Y$_{2}$Mn$_{2}$O$_{5}$ (Pnma) by ML-HSE06, on the structure from r2SCAN+rVV10 => electronic permittivity in HSE06 4.0
Fr$_{3}$K$_{2}$SnPb$_{3}$F$_{13}$ (P4/mmm) by ML-HSE06 => electronic permittivity 2.6
Ba$_{2}$(H$_{2}$SO$_{3}$)$_{2}$(C$_{2}$O$_{4}$) (C2/c) by ML-HSE06 => electronic permittivity 2.5
Dy$_{2}$Cu(SO$_{4}$)$_{2}$(TeO$_{3}$)$_{2}$ (P-1) by ML-r2SCAN and HSE06 => electronic permittivity 3.3
MnCo$_{2}$O$_{4}$ (P2$_{1}$/c) by ML-HSE06 => electronic permittivity 5.6
La$_{2}$W$_{2}$O$_{7}$(TeO$_{3}$)$_{2}$ (P-1) by ML-HSE06, on the structure from r2SCAN+U => electronic permittivity 4.0
Ba2Ni(SeO3)2I2 (P21/c) by ML-r2SCAN+U and HSE06 => electronic permittivity 3.7
CaMnO3 (Pm-3m) by ML-HSE06, on the structure from r2SCAN+U => electronic permittivity 7.2